A fitted model's guesses for known or invented materials:

With ML-r2SCAN+rVV10, we obtain for PmP2O6Br in No. 3 an electron effective mass of 1.12 m_e.
With ML-HSE06, we obtain for a substitutional nitrogen impurity at the oxygen site in AlBiZnO4 in No. 11 (remark: further charges may be stable) a transition level above valence band (+1/0) of 0.31 eV.
With ML-r2SCAN+rVV10, we obtain for a Pt (111) coating on Ti2N (110) (remark: this method failed a lab check) a work of separation of 4.79 J/m².
Calculations on RuPS in P21/c with ML-HSE06+D3 yield a formation energy of -0.76 eV/atom.